Estimated by a model fitted to DFT

We ran ML-r2SCAN+rVV10 on the Zr3AlN(001)/SrGa4(101) interface and found that its ideal work of separation is 2.56 J m⁻².
When a Co(0001) coating on Y2Si2O7(111) is calculated with ML-r2SCAN+rVV10 (remark: this method failed a lab check: a work of adhesion's change between two substrates), the ideal work of separation is 0.89 J m⁻².
When the WP2(010)/Cu3Al(001) interface is calculated with ML-r2SCAN+rVV10, the ideal work of separation is 2 J m⁻².
We ran ML-r2SCAN+rVV10 on the NdOCl(001)/cubic CdS(110) interface and found that its ideal work of separation is 0.4 J m⁻².
When P63/mmc Tc(0001) on Pm-3m NiAl(111) is calculated with ML-r2SCAN+rVV10, the ideal work of separation is 4.16 J m⁻².
When the TbMg(100)/SrSn(010) interface is calculated with ML-r2SCAN+rVV10, the ideal work of separation is 1.15 J m⁻².
When the Pd3Te2(021)/BAs(111)B interface is calculated with ML-r2SCAN+rVV10 (remark: this method failed a lab check: work of separation), the ideal work of separation is 1.95 J m⁻².
When the Ba2PCl(10-14)/TeO2(101) interface is calculated with ML-r2SCAN+rVV10, the ideal work of separation is 1.49 J m⁻².
When Pm-3m Sc3InN(100) on P4/mmm PdHg(110) is calculated with ML-r2SCAN+rVV10, the ideal work of separation is 2.66 J m⁻².
We ran ML-r2SCAN+rVV10 on I4/m Nb4N5(100) on P63/mmc Be(10-10) and found that its ideal work of separation is 3.09 J m⁻².
When the Zr(0001)/PdAs2(110) interface is calculated with ML-r2SCAN+rVV10, the ideal work of separation is 3.42 J m⁻².
We ran ML-r2SCAN+rVV10 on the Cr2AlC(10-10)/CdGeAs2(110) interface (remark: this method failed a lab check: work of separation) and found that its ideal work of separation is 1.28 J m⁻².